# Machine-learning estimates for possibly hypothetical materials (not calculations)

Crystal	Space group	Case	Method	Remark	Result
Np-In-Co-Ir compound Np₆In₃Co₂Ir₈	P4/mbm, #127	-	ML-r2SCAN meta-GGA	-	formation energy from the elements -0.5 eV/atom
YLu on amorphous Al2O3	-	-	ML-r2SCAN meta-GGA	a learned potential made the glass; this method failed a lab check	effective work function 3.4 eV
Ir/AlGaN₂ (0001) interface	-	-	ML-r2SCAN with HSE06 band edges	this method failed a lab check	Schottky barrier Φn 2.8 eV
barium iridium oxide (BaIr₂O₅)	P2₁/c, #14	(100) surface	ML-r2SCAN meta-GGA	-	work function φ 2.9 eV
C28H30GaAs4O8	P-1	-	ML-r2SCAN+rVV10	-	electron effective mass m* 8 m_0
Pd₅B₂/diamond (001) interface	-	-	ML-r2SCAN meta-GGA	-	interface energy 4.2 J m⁻²
Sr-Ni-Cd compound SrNi₂Cd	Pmma, #51	(001) surface	ML-r2SCAN meta-GGA	-	work function φ 3.2 eV
Mg-Al compound Mg₄Al₃	P6₃/m, #176	-	ML-r2SCAN meta-GGA	-	shear elastic modulus 26 GPa